# Output of a DFT surrogate for materials that may not exist

- hexagonal CdS (10-10)/rhombohedral BaTiF6 (11-20) junction: ML-r2SCAN+rVV10 (remark: this method failed a lab check) work of separation 0.29 J/m2